Estimated by a model fitted to DFT

ML-predicted r2SCAN+rVV10 gives Mo3Al2C(100) on a KBr(100) substrate (remark: this method failed a lab check: work of separation) a work of separation of 0.72 J/m².
ML-predicted r2SCAN+rVV10 gives PtTe2(0001) on a NaHF2(01-12) substrate (remark: this method failed a lab check: work of separation) a work of separation of 0.18 J/m².
ML-predicted r2SCAN+rVV10 gives Mo2B(101) on a Co2B(110) substrate a work of separation of 5.29 J/m².
ML-predicted r2SCAN+rVV10 gives Ni3P(110) on a cubic CdS(100) substrate (remark: this method failed a lab check: work of separation) a work of separation of 1.13 J/m².
ML-predicted r2SCAN+rVV10 gives HfRu(110) on a SnO2(100) substrate (remark: this method failed a lab check: work of separation) a work of separation of 4.54 J/m².
ML-predicted r2SCAN+rVV10 predicts that TiN(100) on a cubic CsPbBr3(100) substrate (remark: this method failed a lab check: work of separation) has a work of separation of 0.71 J/m².
ML-predicted r2SCAN+rVV10 predicts that MoSi2(001) on an InSb(110) substrate (remark: this method failed a lab check: work of separation) has a work of separation of 1.2 J/m².
ML-predicted r2SCAN+rVV10 gives Im-3m Li(110) on Pnma LaGaO3(100) (remark: this method failed a lab check: work of separation) a work of separation of 1.69 J/m².
ML-predicted r2SCAN+rVV10 predicts that Si(110) on a KMgF3(100) substrate has a work of separation of 0.31 J/m².
ML-predicted r2SCAN+rVV10 predicts that P63/mmc Ta2GaC(0001) on Cmcm SrSn(001) has a work of separation of 2.13 J/m².
ML-predicted r2SCAN+rVV10 gives Pm-3m Pd3Sn(111) on Pm-3m NbRh3(111) a work of separation of 4.23 J/m².
ML-predicted r2SCAN+rVV10 gives Ta(110)/GeO2(110) (rutile structure) (remark: this method failed a lab check: a work of adhesion's change between two substrates) a work of separation of 2.54 J/m².